# Values estimated by a neural network for materials that may not exist (not first-principles results)

formula	space group	case	functional	remark	result
β-tin(II) tetraborate	-	tantalum-for-tin substitution (Ta_Sn)	ML-r2SCAN with HSE06 band edges	further charges may be stable	(0/-1) acceptor level above the valence band 4.29 eV
ScCaSi2	Amm2	-	ML-r2SCAN meta-GGA	-	compression modulus 76 GPa
Y3Mg2Te5Pt5	Pca21	-	ML-r2SCAN meta-GGA	-	modulus of elasticity in shear 33.3 GPa
ZnHgTlLiS4	I-4	sulfur-on-zinc antisite (S_Zn)	ML-HSE06 hybrid DFT	further charges may be stable	(+1/0) donor level above the valence band 0.88 eV